Estimates, from a fitted model

# ML-estimated shear modulus [gigapascals]; ML-estimated Debye θ [kelvins]
HfSnO4 96 500